Estimates, from a fitted model

For each compound: ML-estimated average volume per atom [Å^3]; ML-estimated heat of formation [eV/atom]; ML-estimated Debye temperature [kelvin]; ML-estimated Young's modulus [gigapascals]; ML-estimated melting temperature T_m [K]
SnCuY₃O₇ is 13.17, -2.99, 432, 160, 1991
TlBa₁.₉₄Ca₀.₀₆O₇H₇ is 11.60, -1.54, 272, 46.0, 813
P2₁2₁2₁ FeSrRbF₆ is 16.17, -3.23, 280, 44.0, 1004
CdPd3Se6Cl20 is 26.8, -0.57, 148, 16.3, 490
Pm-3n Pd3In13Rh4 is 19.68, -0.47, 241, 115, 1144
CuCdNa₂C₆N₆ is 17.29, 0.07, 226, 22.8, 589
Cs₂SO₂F₄ is 20.3, -2.37, 148, 13.7, 547
BiSnNaTe₄ is 33.7, -0.39, 150, 29.5, 817